Surrogate-model predictions

tetragonal Mo2N(100) covered by tetragonal Co2B(101) by ML-predicted r2SCAN+rVV10 => interfacial work of separation 3.85 J/m^2
R-3 La4Ti3O12(01-12) on Fdd2 PdF4(100) by ML-predicted r2SCAN+rVV10 => interfacial work of separation 2.05 J/m^2
tetragonal BAsO4(100) covered by tetragonal InBi(001) by ML-predicted r2SCAN+rVV10 (remark: this method failed a lab check: work of separation) => interfacial work of separation 0.29 J/m^2
tetragonal Mo2N(001) covered by orthorhombic TiSi(210) by ML-predicted r2SCAN+rVV10 => interfacial work of separation 2.98 J/m^2
orthorhombic YAlO3(110) covered by trigonal Ti3O(10-10) by ML-predicted r2SCAN+rVV10 (remark: this method failed a lab check: work of separation) => interfacial work of separation 2.36 J/m^2
rhombohedral Pt3Te4(0001) covered by hexagonal LaZn5(0001) by ML-predicted r2SCAN+rVV10 => interfacial work of separation 1.1 J/m^2
hexagonal Co(0001) covered by tetragonal Sn(110) by ML-predicted r2SCAN+rVV10 => interfacial work of separation 2.63 J/m^2
Pm-3m Ti3AlC(100) on C2 Ni5Ge3(100) by ML-predicted r2SCAN+rVV10 => interfacial work of separation 3.8 J/m^2